Estimates for ideal, clean interfaces

With surrogate r2SCAN+rVV10, we obtain for hexagonal NbN(10-10) on a La2BiO2(103) substrate a work of separation of 1.24 J/m². With surrogate r2SCAN+rVV10, we obtain for LaCu2(0001) on a CaWO4(001) substrate (remark: this method failed a lab check: work of separation) a work of separation of 1.12 J/m². With surrogate r2SCAN+rVV10, we obtain for TiAl(001) on an Ir2P(111) substrate a work of separation of 5.13 J/m². Calculations on TaAs2(20-1) on a PdGa(100) substrate with surrogate r2SCAN+rVV10 yield a work of separation of 1.84 J/m². Calculations on I4/mcm Nb5Si3(110) on P-6m2 WC(11-20) with surrogate r2SCAN+rVV10 yield a work of separation of 4.36 J/m². With surrogate r2SCAN+rVV10, we obtain for P41212 Ti5Si4(100) on Fddd BaAu2P4(011) (remark: this method failed a lab check: work of separation) a work of separation of 2.5 J/m². Calculations on Ba2ZrO4(001) on a Pb2ZrTiO6(110) [perovskite (100)] substrate with surrogate r2SCAN+rVV10 yield a work of separation of 2.69 J/m². With surrogate r2SCAN+rVV10, we obtain for GaGeTe(0001) on an AgAuF4(112) substrate a work of separation of 0.37 J/m².